Surrogate-model predictions

| compound | symmetry | case | method | result |
|---|---|---|---|---|
| beta-gallium oxide | - | Ga_i-Mo_Ga associate | ML-hybrid DFT (HSE06) | binding energy (positive if they attract) (Mo_Ga(0) + Ga_i(+3) → Mo_Ga–Ga_i(+3)) 0.61 eV |
| alpha-quartz SiO2 | P3221 | interstitial Na next to interstitial O | ML-estimated hybrid DFT (HSE06) | binding energy (positive if they attract) (Fermi level at mid-gap) 1.99 eV |
| HfSiO4 | I41/amd | interstitial K next to interstitial Mn | ML-hybrid DFT (HSE06) | binding energy (positive if they attract) (K_i(+1) + Mn_i(-1) → K_i–Mn_i(0)) 1.01 eV |
| wurtzite aluminum nitride | - | Y_Al-I_N associate | estimated hybrid DFT (HSE06) | binding energy (positive if they attract) (Fermi level at the valence band's top) 0.14 eV |
| zinc-blende indium phosphide | F-43m | Be_i-Nb_In associate | ML-estimated hybrid DFT (HSE06) | binding energy (positive if they attract) (between neutral defects) 0.61 eV |
| rhombohedral lanthanum aluminate | R-3c | complex of a vanadium interstitial defect and nitrogen replacing oxygen | surrogate hybrid DFT (HSE06) | binding energy (positive if they attract) (N_O(+3) + vanadium_i(+3) → N_O–vanadium_i(+6)) -0.75 eV |
| 2H-molybdenum disulfide | - | Mn_Mo-C_Mo associate | estimated hybrid DFT (HSE06) | binding energy (positive if they attract) (C_Mo(-1) + Mn_Mo(-1) → C_Mo–Mn_Mo(-2)) 0.01 eV |
| wurtzite beryllium oxide | P63mc | Ni_i-v_O associate | ML-predicted hybrid DFT (HSE06) | binding energy (positive if they attract) (between neutral defects) 1.66 eV |
| α-alumina | R-3c | Zn_Al-Na_Al associate | ML-estimated hybrid DFT (HSE06) | binding energy (positive if they attract) (Na_Al(-1) + Zn_Al(-1) → Na_Al–Zn_Al(-2)) 0.02 eV |
| beta-silicon carbide | - | complex of a vanadium interstitial defect and aluminum replacing silicon | surrogate hybrid DFT (HSE06) | binding energy (positive if they attract) (Al_Si(-1) + vanadium_i(+3) → Al_Si–vanadium_i(+2)) 1.95 eV |
| ordered Hf0.5Zr0.5O2 | Pc | B_Zr-B_Hf associate, chemically ordered alloy | ML-estimated hybrid DFT (HSE06) | binding energy (positive if they attract) (between neutral defects) 1.27 eV |
| monoclinic zirconia | - | O_i-F_O associate | ML-predicted hybrid DFT (HSE06) | binding energy (positive if they attract) (between neutral defects) 2.69 eV |